- AgAl3 in Pmmn: ML-DFT (r2SCAN) (remark: without LO-TO splitting) highest zone-center phonon 333 cm-1
- monoclinic LiIrCl6 in C2, no. 5: ML-r2SCAN+rVV10 (remark: without LO-TO splitting) highest zone-center phonon 386 cm-1
- monoclinic TlCu(SeO4)(OH) in P21/m, no. 11: ML-r2SCAN+rVV10 (remark: without LO-TO splitting) highest zone-center phonon 3658 cm-1
- monoclinic TaTiNbN4O2 in C2/m, no. 12: ML-hybrid DFT (HSE06) (remark: without LO-TO splitting) highest zone-center phonon 1214 cm-1
- monoclinic Cr4O2SeS in Pm, no. 6: ML-DFT (r2SCAN) (remark: without LO-TO splitting) highest zone-center phonon 532 cm-1
- orthorhombic ScCoGe in Pnma, no. 62: ML-DFT (r2SCAN) (remark: without LO-TO splitting) highest zone-center phonon 296 cm-1
- tetragonal Hf3SiPb3O14 in I41/a, no. 88: ML-DFT (r2SCAN) (remark: without LO-TO splitting) highest zone-center phonon 828 cm-1
- monoclinic MnAu6In in C2/m, no. 12: ML-DFT (r2SCAN) (remark: without LO-TO splitting) highest zone-center phonon 165 cm-1
- MgZn2BeTe4 in I-4: ML-r2SCAN+rVV10 (remark: without LO-TO splitting) highest zone-center phonon 420 cm-1
- orthorhombic Mg2GaAlO5 in Ima2, no. 46: ML-DFT (r2SCAN) (remark: without LO-TO splitting) highest zone-center phonon 803 cm-1
- Li8In3Ga3PoAs8 in Imm2: ML-r2SCANh (remark: without LO-TO splitting) highest zone-center phonon 378 cm-1
- rhombohedral Ca2BiSbO6 in R-3, no. 148: ML-r2SCANh (remark: without LO-TO splitting) highest zone-center phonon 683 cm-1